Machine-learning estimates for possibly hypothetical materials.

[ML-r2SCAN+rVV10 with HSE06 band edges] rhombohedral PdCoO2(01-12)/hexagonal AgAlO2(11-20) interface (remark: this method failed a lab check): electron barrier = 1.21 eV